* RbBi3S4 (R-3m, No. 166): ML-r²SCAN compression modulus 36.0 GPa
* Sc6Ru5 (I4/mmm): ML-r²SCAN compression modulus 123 GPa
* Ni2RuIr2 (Immm): ML-r²SCAN compression modulus 297 GPa
* K4Li2SnGe4O13 (P4nc, No. 104): ML-r²SCAN compression modulus 58 GPa
* Y2CoPdSe4 (Amm2, No. 38): ML-r²SCAN compression modulus 71 GPa
* Ba2LaFeGe2S9 (Cmcm, No. 63): ML-r²SCAN compression modulus 40.6 GPa
* Na2HTeSO5F3 (P2_1/c, No. 14): ML-r²SCAN compression modulus 27.5 GPa
* AcPd3 (Cmcm, No. 63): ML-r²SCAN compression modulus 105 GPa
* Y2ThRu6 (C2/c, No. 15): ML-r²SCAN compression modulus 165 GPa
* Bi2CuTiS5 (Cmc2_1, No. 36): ML-r²SCAN+rVV10 compression modulus 45.8 GPa
* BaCa4Al5O15 (Cmmm, No. 65): ML-r²SCAN+U compression modulus 172 GPa
* GaSi7B42O6 (R-3m, No. 166): ML-r²SCAN+rVV10 compression modulus 194 GPa
* Mn9P8S20 (I4/m, No. 87): ML-r²SCAN compression modulus 40.1 GPa
* BCa19 (P4/mmm, No. 123): ML-r²SCAN compression modulus 18.4 GPa
* PrNdTe2 (R3m, No. 160): ML-r²SCAN compression modulus 60 GPa
* La2PtAl6Ge4 (R-3m, No. 166): ML-r²SCAN compression modulus 84 GPa
* SrLa2Y3Au6 (P4/mmm, No. 123): ML-r²SCAN compression modulus 75 GPa
* Li3Mn4C4 (I-42m, No. 121): ML-r²SCAN compression modulus 104 GPa
* ZnNi2Ge (Fm-3m): ML-r²SCAN compression modulus 175 GPa
* Ba3BeZn6Sb2As6 (Fddd, No. 70): ML-r²SCAN+rVV10 compression modulus 55 GPa
* CsMg2RhSb3O11(OH) (P-1, No. 2): ML-r²SCAN compression modulus 83 GPa
* ZrMnAu2 (P4/mmm): ML-r²SCAN compression modulus 132 GPa
* LaY4ZrS11 (P4/mmm, No. 123): ML-r²SCAN+D4 compression modulus 87 GPa
* TiTa4Mn5 (P4/mmm, No. 123): ML-r²SCAN compression modulus 243 GPa